Learned estimates of DFT results for known or invented materials (not calculations).

Formula, Space group, Theory, Remark, Result
Y5AlGe2, P21, ML-DFT-r2SCAN, -, cohesive energy Ec 4.72 eV atom⁻¹
Co3RuGa4, R3, ML-DFT-r2SCAN, -, reflectance (λ = 633 nm) 53.3 %
CdGeTe2, R3m, ML-r²SCAN+rVV10, -, elastic stiffness C13 25 GPa
amorphous As16Te8Se76 (at.%), -, ML-r²SCAN+rVV10, a learned potential made the glass, mean bond length ⟨d⟩ 2.428 Å
Ba3GaPH2N2, C2/m, ML-r²SCAN+rVV10 and r²SCAN, -, total IR intensity 7156 km/mol
K2ThCl6, Cm, ML-r²SCAN+rVV10, -, average sound velocity 1.84 km s⁻¹
RbCMoO4, P21/m, ML-r²SCAN shifted to the HSE06 gap, -, "ideal solar cell efficiency η (thickness L = 0.5 μm, direct absorption) 5.6 %"
MgTiAl6In2Cu12Rh2, I-4m2, ML-DFT-r2SCAN, -, S-wave velocity VS 2.75 km s⁻¹
DyAgO2, P63/mmc, ML-r²SCAN+SOC, -, spin-splitting coefficient αVB 0.0000 eV Å
CoPaO4, P4/nbm, ML-r²SCAN+U shifted to the HSE06 gap, -, optical birefringence at 589 nm 0.129
Sc4SbIr5, P4/mmm, ML-DFT-r2SCAN, -, imaginary part of the interband dielectric function at 0.5 eV 79
ZrNb3Al4Zn5, Fm-3m, ML-DFT-r2SCAN, -, imaginary part of the interband dielectric function at 1.5 eV 25.9